Estimated by a model fitted to DFT

Calculations on a defect pair of a substitutional Cl impurity at the O site and a substitutional Se impurity at the O site (Cl_{O}–Se_{O}) in β-Ga₂O₃ with estimated HSE06 (remark: shallow levels aren't counted) yield an E(5+/3+) - E_VBM of 0.47 eV.

With surrogate HSE06, we obtain for a defect pair of a substitutional N impurity at the O site and a substitutional S impurity at the O site (N_{O}–S_{O}) in bixbyite In₂O₃ (Ia-3, cubic) a binding energy E_b (energy cost of separating the pair) for (N_{O}–S_{O})¹⁺ formed from N_{O}¹⁺ + S_{O}⁰ of 1.64 eV.

Calculations on a defect pair of a substitutional S impurity at the N site and the Cr interstitial (S_{N}–Crᵢ) in BN (F-43m, cubic) with ML-predicted HSE06 yield a binding energy E_b (energy cost of separating the pair) for (S_{N}–Crᵢ)³⁺ formed from S_{N}¹⁺ + Crᵢ²⁺ of -1.84 eV.

With ML-estimated HSE06, we obtain for a defect pair of a substitutional F impurity at the Si site and a substitutional Sc impurity at the Si site (F_{Si}–Sc_{Si}) in 4H-SiC a binding energy E_b (energy cost of separating the pair) for neutral defects of 2.86 eV.